Within an ML model of a learned potential, amorphous As14S60Sb9Te17 is found to have a volumetric mass density of 3.65 g cm⁻³.
amorphous As39Se58Si3 was studied in an ML model of a learned potential, where its volumetric mass density equals 4.13 g cm⁻³.
amorphous Ga13Ge28Se50Te9 was studied in an ML model of a learned potential, where its volumetric mass density equals 4.66 g cm⁻³.
amorphous Ta0.63Si0.19La0.18OxNy (N/(N+O) = 0.4) was studied in an ML model of a learned potential, where its volumetric mass density equals 6.09 g cm⁻³.
Within an ML model of a learned potential, amorphous Si0.46Ta0.28Sc0.26OxNy (N/(N+O) = 0.13) is found to have a volumetric mass density of 4.37 g cm⁻³.
amorphous Si68Y32 oxynitride with 5% N was studied in an ML model of a learned potential, where its volumetric mass density equals 3.24 g cm⁻³.
amorphous As21Ge6S60Se13 was studied in an ML model of a learned potential, where its volumetric mass density equals 2.86 g cm⁻³.
Within an ML model of a learned potential, amorphous Ge11Na4Se85 is found to have a volumetric mass density of 4.05 g cm⁻³.